Calculated results with some random noise added

compound, case, functional, remark, defect-pair binding energy for Mg_Hf(-2) + N_O(+1) → Mg_Hf–N_O(-1) [eV]
polar orthorhombic HfO2, nearest-neighbor pair of N at an O site and Mg on the Hf site, approximate HSE06, Mg_Hf–N_O(-1) has rearranged away from the named sites; the host may rearrange around Mg_Hf–N_O(-1), 0.85